compound & space group & system & theory & remark & result \\
\hline
francium indium oxide (FrInO$_2$) & R$\bar{3}$m, rhombohedral & - & ML-r2SCAN & - & crystallographic density D$_x$ 8.48 g/cm^3 \\
GeS$_2$ & P2$_1$/c, monoclinic & point defect Ga$_{\mathrm{Ge}}$ & ML-HSE06 & further charges may be stable & (+1/0) defect level below the bottom of the conduction band 2.94 eV \\
Ni5Pd6TeO24 & R3 & - & ML-r2SCAN+U & - & effective hole mass parallel to the ab plane 6.8 m_0 \\
titanium aluminum tin carbide (Ti$_4$AlSnC$_2$) & P$\bar{6}$m2, hexagonal & - & ML-r2SCAN & - & lowest plasmon frequency 16.0 eV \\